Approximate values from a learned model for materials that may not exist.

[ML-r²SCAN] NiAl2Se [R-3m]: B0 = 38 GPa
[ML-r2SCAN with HSE06's shift] a-S46Se48Ge6 (remark: a learned potential made the glass; this method failed a lab check): predicted optical gap E_opt from Tauc extrapolation = 1.8 eV
[ML-r²SCAN] Y2NbNi4Sb3 [No. 115]: predicted band-gap energy = 0.0 eV
[ML-r2SCAN+U] Sr2TaVO6 [No. 9], for T = 300 K: isotopically pure lattice thermal conductivity = 4 W/m-K
[ML-r2SCAN with HSE06 band edges] LaSn3/4H-SiC(000-1) Schottky contact (remark: this method failed a lab check): n-type Schottky barrier height = 2.5 eV
[ML-r2SCAN+rVV10] Hf2Pt5Bi [No. 139]: predicted band-gap energy = 0.0 eV
[ML-r²SCAN] Ta3FeB7 [No. 63]: predicted band-gap energy = 0.0 eV
[ML-r2SCAN+rVV10] Co2Zn3Sb4 [P63/mmc], (10-10) surface: work function = 4.6 eV
[ML-HSE06] Na2AsTe2 [No. 19]: electronic contribution to the dielectric constant = 7.0
[ML-r2SCAN+rVV10] C9H9ClO3 [No. 2]: mh* = 8 m_0
[ML-r2SCAN+rVV10] Cs2Th2S5 [No. 64]: shear modulus G = 24 GPa
[an ML model of the study of adsorption in HSE06 (starting from r2SCAN's structures)] Ti3SiCN [No. 164], (0001) surface plane: Ead of O using HSE06 = -3.1 eV
[ML-r2SCAN+D3] a-Se20Ga7Te73 (remark: a learned potential made the glass): form. energy = 0.0 eV atom⁻¹
[ML-r²SCAN] SrGeTeO6 [No. 188], Ge_Te + Te_Ge antisite pair, charge: 0: defect formation energy E_form of a closely spaced antisite pair = 1.4 eV
[ML-r2SCAN+rVV10] a-As50P50 (remark: a learned potential made the glass): mass density = 3.7 g/cm³
[ML-r2SCAN+U] KRbV2GeO7 [No. 216] (remark: without LO-TO splitting): highest-frequency Γ mode without LO–TO splitting = 980 cm⁻¹